Surrogate-model predictions

Within ML-predicted DFT-HSE06, O on N's site next to interstitial C in beta-Si3N4 (P63/m) is found to have a binding energy (positive if they attract) (O_N(+1) + C_i(0) → O_N–C_i(+1)) of 0.94 eV.

Li on Be's site next to Sb on Be's site in wurtzite BeO (P63mc) was studied in ML-estimated DFT-HSE06, where its binding energy (positive if they attract) (Li_Be(-1) + Sb_Be(-1) → Li_Be–Sb_Be(-2)) equals -0.23 eV.

The (Na_B–Zr_B) defect complex in hexagonal boron nitride was studied in estimated DFT-HSE06, where its binding energy (positive if they attract) (Na_B(-2) + Zr_B(+1) → Na_B–Zr_B(-1)) equals 2.55 eV.

The (Si_C–Co_i) defect complex in 4H-silicon carbide (P6_3mc) was studied in ML-DFT-HSE06, where its binding energy (positive if they attract) (Si_C(0) + Co_i(+2) → Si_C–Co_i(+2)) equals 0.84 eV.

Ag on Ga's site next to Sn on Ga's site in wurtzite GaN (P63mc) was studied in estimated DFT-HSE06, where its binding energy (positive if they attract) (Ag_Ga(-2) + Sn_Ga(+1) → Ag_Ga–Sn_Ga(-1)) equals 0.89 eV.

Within ML-predicted DFT-HSE06, the (Ti_Al–O_i) defect complex in w-aluminum nitride is found to have a binding energy (positive if they attract) (between neutral defects) of 1.2 eV.

Within ML-estimated DFT-HSE06, Cl on O's site next to Se on O's site in rutile GeO2 (P42/mnm) is found to have a binding energy (positive if they attract) (Cl_O(+1) + Se_O(+2) → Cl_O–Se_O(+3)) of -0.21 eV.

Within estimated DFT-HSE06, the (Mo_Ga–Cl_i) defect complex in monoclinic gallium oxide is found to have a binding energy (positive if they attract) (Mo_Ga(+1) + Cl_i(0) → Mo_Ga–Cl_i(+1)) of 0.52 eV.

Within ML-estimated DFT-HSE06, the (Cl_O–F_i) defect complex in α-alumina (R-3c) is found to have a binding energy (positive if they attract) (Cl_O(+1) + F_i(+1) → Cl_O–F_i(+2)) of 0.42 eV.

Within estimated DFT-HSE06, the (v_C–Co_i) defect complex in cubic diamond (carbon) is found to have a binding energy (positive if they attract) (v_C(-1) + Co_i(+1) → v_C–Co_i(0)) of 5.41 eV.

The (C_Hf–W_Hf) defect complex in polar orthorhombic hafnium oxide (Pca2_1) was studied in estimated DFT-HSE06, where its binding energy (positive if they attract) (C_Hf(+2) + W_Hf(+2) → C_Hf–W_Hf(+4)) equals 0.32 eV.

Interstitial Cl next to interstitial Fe in zinc-blende GaAs (F-43m) was studied in ML-estimated DFT-HSE06, where its binding energy (positive if they attract) (Cl_i(0) + Fe_i(+1) → Cl_i–Fe_i(+1)) equals 0.56 eV.

The (Nb_W–Ta_W) defect complex in tungstenite (tungsten disulfide) (P6_3/mmc) was studied in ML-estimated DFT-HSE06, where its binding energy (positive if they attract) (between neutral defects) equals -0.29 eV.

The (I_S–Se_S) defect complex in zinc-blende ZnS (F-43m) was studied in ML-estimated DFT-HSE06, where its binding energy (positive if they attract) (between neutral defects) equals -0.01 eV.

Within ML-predicted DFT-HSE06, the (Te_O–Zr_Si) defect complex in α-quartz silica (P3_221) is found to have a binding energy (positive if they attract) (Fermi level at the valence band's top) of 2.83 eV.

The (Li_Zr–Sn_Zr) defect complex in monoclinic zirconia was studied in estimated DFT-HSE06, where its binding energy (positive if they attract) (Li_Zr(-1) + Sn_Zr(0) → Li_Zr–Sn_Zr(-1)) equals 0.34 eV.

The (K_Sn–Ti_Sn) defect complex in alpha-tin monoxide was studied in ML-DFT-HSE06, where its binding energy (positive if they attract) (K_Sn(-1) + Ti_Sn(0) → K_Sn–Ti_Sn(-1)) equals 0.05 eV.

Within surrogate DFT-HSE06, Ag on Al's site next to Zn on Al's site in zinc-blende AlAs (F-43m) is found to have a binding energy (positive if they attract) (Ag_Al(0) + Zn_Al(-1) → Ag_Al–Zn_Al(-1)) of 0.09 eV.

As on In's site next to C on In's site in zinc-blende InP (F-43m) was studied in estimated DFT-HSE06, where its binding energy (positive if they attract) (between neutral defects) equals 0.65 eV.

Ca on Si's site next to Sn on Si's site in Si2N2O (Cmc21) was studied in ML-predicted DFT-HSE06, where its binding energy (positive if they attract) (between neutral defects) equals 0.61 eV.

Within ML-predicted DFT-HSE06, the (Au_Ge–S_Ge) defect complex in diamond-cubic germanium (Fd-3m) is found to have a binding energy (positive if they attract) (Fermi level at the conduction band's bottom) of 1.4 eV.

Within ML-estimated DFT-HSE06, the (Mn_Ga–S_O) defect complex in IGZO (P2/m) (an ordered alloy) is found to have a binding energy (positive if they attract) (Mn_Ga(+1) + S_O(+4) → Mn_Ga–S_O(+5)) of -0.55 eV.

Within ML-predicted DFT-HSE06, the (Cd_Ge–O_Si) defect complex in zinc-blende SiGe (an ordered alloy) is found to have a binding energy (positive if they attract) (Fermi level at the valence band's top) of 1.82 eV.

Within ML-estimated DFT-HSE06, P on In's site next to Si on In's site in bixbyite In2O3 (Ia-3) is found to have a binding energy (positive if they attract) (between neutral defects) of 0.84 eV.